Estimates, from a fitted model

ML-estimated band gap energy [eV]:
Nd0.7Eu1.3O3 (neodymium europium oxide): 3.8
Mo0.56W0.44S2 (molybdenum tungsten sulfide): 2.0
In1.81Sn0.19O3: 3.7
Na2Cu2SnS4 (sodium copper tin sulfide): 1.7
Si0.7Ge0.3NF: 5.8
CsNbS3 (cesium niobium sulfide): 1.3
Rb4I2O (space group I4/mmm): 2.4
Mg0.92O6Sb2Sr0.08: 4.0
LiTi2N2.91O0.09: 1.5
Mn(TeO4)2: 2.1
Rb2CuCl2Br1.2I0.8: 1.7
FeVO3 (iron vanadium oxide): 0.72
DyTeBO2: 2.7
ZrBr2.81Cl0.06: 0.9
NaEu3Ti2O6 (sodium europium titanium oxide): 0.78
LaBe3P3: 0.45
ErVO3.85S0.15: 2.0
AlHg2Sb0.8W0.2Cl4: 2.4
PtI2: 1.7
Rb2NaSbBr6: 2.4
Ag0.5Li0.5Cl (silver lithium chloride): 4.3
Rb3Bi0.96Sb1.04Cl9: 2.7
Dy2SnTe4 (dysprosium tin telluride): 0.47
TbCd4B3O10: 3.7